ML-r2SCAN+U predicts that Ti₂ZnMgO₆ (C2/c, #15) has a hole mass of 2.89 m_e. ML-r2SCAN+rVV10 predicts that NbCs₃Se₄ (I4̄3m, #217) has a hole mass of 2.21 m_e. ML-r²SCAN predicts that HfCaRbF₇ (Cmcm, #63) has a hole mass of 14.9 m_e. ML-r²SCAN predicts that ScMgLiTeO₆ (P1̄, #2) has a hole mass of 5.5 m_e. ML-r²SCAN predicts that CdBa₃K₇B₃O₁₂ (P2₁, #4) has a hole mass of 12.6 m_e. ML-r²SCAN gives Ta₂O₉S₂ (P2₁/c, #14) a hole mass of 6.0 m_e. ML-r2SCAN+rVV10 predicts that Mo₄Sb₆Te₁₇ (P312, #149) has a hole mass of 1.00 m_e. ML-r²SCAN predicts that Pa₈CaBa₃O₂₄ (P2₁/m, #11) has a hole mass of 2.81 m_e. ML-r2SCAN+rVV10 predicts that Ge3Bi2Se3S3 (Cm) has a hole mass of 0.39 m_e. ML-r²SCAN gives Al₂TeO₆ (P3̄1m, #162) a hole mass of 1.96 m_e. ML-r2SCAN+rVV10 predicts that Ca₅Te₆PAtPb₃ (I4̄2d, #122) has a hole mass of 0.47 m_e. ML-r2SCAN+rVV10 gives AgCuTl₂Br₆ (I4/mmm, #139) a hole mass of 0.46 m_e. ML-r²SCAN predicts that CaC4O4 (I4/mcm) has a hole mass of 2.64 m_e. ML-r²SCAN predicts that AcCN₂Cl (P2₁/m, #11) has a hole mass of 1.69 m_e. ML-r2SCAN+rVV10 predicts that BiIn₄SbS₉ (P2₁/m, #11) has a hole mass of 2.02 m_e. ML-r²SCAN gives Ag₃NSO₃ (R3c, #161) a hole mass of 1.91 m_e.